Surrogate-model predictions

With ML-predicted DFT-HSE06, we obtain for a pair made of a C substitutional and a Co interstitial defect in elemental silicon a pairing energy for Fermi energy at mid-gap (energy released on pairing) of -0.11 eV. With estimated DFT-HSE06, we obtain for Li on C's site next to P on C's site in C (Fd-3m) a pairing energy for neutral defects (energy released on pairing) of 5.76 eV. Calculations on Ca on Ge's site next to Zn on Ge's site in alpha-quartz GeO2 (P3121) with ML-DFT-HSE06 yield a pairing energy for (Ca_Ge-Zn_Ge)⁻¹ from Ca_Ge⁰ + Zn_Ge⁻¹ (energy released on pairing) of 1.76 eV. With ML-DFT-HSE06, we obtain for Sc on W's site next to Te on S's site in 2H-WS2 (P63/mmc) a pairing energy for neutral defects (energy released on pairing) of 0.11 eV. Calculations on Cd on Al's site next to Re on Al's site in wurtzite AlN (P63mc) with ML-DFT-HSE06 yield a pairing energy for neutral defects (energy released on pairing) of 3.12 eV. With surrogate DFT-HSE06, we obtain for a pair made of a substitutional Al impurity at the Hf site and a substitutional Re impurity at the Hf site in baddeleyite-type hafnium(IV) oxide a pairing energy for (Al_Hf-Re_Hf)⁻³ from Al_Hf⁻¹ + Re_Hf⁻² (energy released on pairing) of -0.22 eV. With ML-predicted DFT-HSE06, we obtain for Zr on Ga's site next to interstitial Cl in beta-Ga2O3 (C2/m) a pairing energy for Fermi level at the host's own trapped hole's level (energy released on pairing) of -0.18 eV. With surrogate DFT-HSE06, we obtain for a pair made of a substitutional Be impurity at the Ga site and a substitutional Ge impurity at the Ga site in CuAu-type In0.5Ga0.5As (ordered mixed crystal) a pairing energy for (Be_Ga-Ge_Ga)⁰ from Be_Ga⁻¹ + Ge_Ga⁺¹ (energy released on pairing) of 0.26 eV. Calculations on vanadium (V, which isn't a vacancy) on C's site next to interstitial H in 4H-SiC (P63mc) with ML-DFT-HSE06 yield a pairing energy for (vanadium_C-H_i)⁺² from vanadium_C⁺¹ + H_i⁺¹ (energy released on pairing) of 0.51 eV. Calculations on Be on La's site next to interstitial Co in hexagonal La2O3 (P-3m1) with surrogate DFT-HSE06 yield a pairing energy for Fermi energy at mid-gap (energy released on pairing) of 1.09 eV. With surrogate DFT-HSE06, we obtain for a pair made of a substitutional Ge impurity at the Ga site and a Li interstitial defect in gallium mononitride a pairing energy for Fermi energy at mid-gap (energy released on pairing) of -0.48 eV. Calculations on a pair made of a F substitutional and a Li interstitial defect in germanium with ML-DFT-HSE06 yield a pairing energy for (F_Ge-Li_i)⁺¹ from F_Ge⁰ + Li_i⁺¹ (energy released on pairing) of 0.82 eV. Calculations on P on Sr's site next to interstitial Fe in tetragonal SrTiO3 (I4/mcm) with ML-predicted DFT-HSE06 yield a pairing energy for neutral defects (energy released on pairing) of 1.27 eV. With ML-predicted DFT-HSE06, we obtain for a pair made of a substitutional Ti impurity at the Si site and a C interstitial defect in beta-trisilicon tetranitride (P63/m) a pairing energy for (Ti_Si-C_i)⁻² from Ti_Si⁻¹ + C_i⁻¹ (energy released on pairing) of 1.1 eV. Calculations on K on Si's site next to interstitial Be in Si2N2O (Cmc21) with estimated DFT-HSE06 yield a pairing energy for Fermi energy at mid-gap (energy released on pairing) of 4.37 eV. With ML-predicted DFT-HSE06, we obtain for a pair made of a substitutional Hf impurity at the In site and a substitutional W impurity at the In site in cubic diindium trioxide a pairing energy for neutral defects (energy released on pairing) of -0.53 eV.